Output of a DFT surrogate for materials that may not exist (not simulated directly)

ZrTi3N4 (zirconium titanium nitride) [Pm-3m, No. 221] by ML-r2SCAN → intrinsic resistivity at 300 K 22.0 μΩ·cm
BaCaCo4Ge4 [Fm-3m] by ML-r2SCAN → intrinsic resistivity at 300 K 26.5 μΩ·cm
intermetallic LaNi4Zn8 [I4/mmm, No. 139] by ML-r2SCAN → intrinsic resistivity at 300 K 27.0 μΩ·cm
HfTaBi2 [P4/nmm] by ML-r2SCAN → intrinsic resistivity at 300 K 18.4 μΩ·cm
Au2Sb3Sn3Sr2 [Pnnm, No. 58] by ML-r2SCAN → intrinsic resistivity at 300 K 70 μΩ·cm
Y4AuTe3 [Cmmm] by ML-r2SCAN → intrinsic resistivity at 300 K 65 μΩ·cm
Ag6B4N8Nb5S2 [I-42m, No. 121] by ML-PBEsol → intrinsic resistivity at 300 K 22.5 μΩ·cm
N4O2Ti9 [Pma2, No. 28] by ML-r2SCAN → intrinsic resistivity at 300 K 79 μΩ·cm
CuCoMnTe3 (copper cobalt manganese telluride) [P2_1/m, No. 11] by ML-r2SCAN → intrinsic resistivity at 300 K 89 μΩ·cm
ZnMo2O5 (zinc molybdenum oxide) [Cmc2_1, No. 36] by ML-r2SCAN → intrinsic resistivity at 300 K 75 μΩ·cm
HfZrIn14 [Fm-3m] by ML-r2SCAN → intrinsic resistivity at 300 K 33.8 μΩ·cm
Zr5Si3N [P63/mcm] by ML-r2SCAN → intrinsic resistivity at 300 K 72 μΩ·cm
Al2CP [P6_3/mmc, No. 194] by ML-r2SCAN → intrinsic resistivity at 300 K 19.9 μΩ·cm
BaCo3Ge11Ni2Si [P31m, No. 157] by ML-PBEsol → intrinsic resistivity at 300 K 37.4 μΩ·cm
Cu2Te3 (copper telluride) [C2/m, No. 12] by ML-PBEsol → intrinsic resistivity at 300 K 58 μΩ·cm
NbTc4Si3 (niobium technetium silicide) [I4/mcm, No. 140] by ML-r2SCAN → intrinsic resistivity at 300 K 123 μΩ·cm